{"formula": "fluorite-type SrF2(110) with a Pt3Sn(111) overlayer", "xc": "ML-r2SCAN+rVV10", "remark": "this method failed a lab check", "adhesion energy Wad (capped at twice the metal's surface energy) [J m-2]": 0.5}
{"formula": "Fe2P-type Pd2Si(11−21) with a W(110) overlayer", "xc": "ML-r2SCAN+rVV10", "remark": "this method failed a lab check", "adhesion energy Wad (capped at twice the metal's surface energy) [J m-2]": 4.2}